Within ML-r2SCAN with HSE06 band edges, Ni on Cu's site in Cu2Al2TeO3 (P-1) (in the growth that favours it most) (remark: further charges may be stable) is found to have a formation energy (charge -1, Fermi level at VBM) of 2.65 eV.